Estimates, from a fitted model

Summary
Gd3Mg0.5SiS5.6Se1.4
ML-estimated band gap: 2.65 eV
A: Eu₂Pt₂O₇ has an ML-estimated thermal conductivity κ of 3.64 W/(m K).
The ML-estimated elastic constant C11 of Sc₃Fe₇ (room temperature) is 172 GPa.
RT ML-estimated band gap energy of Bi₂.₄Y₁.₆Ti₃O₁₂: 3.49 eV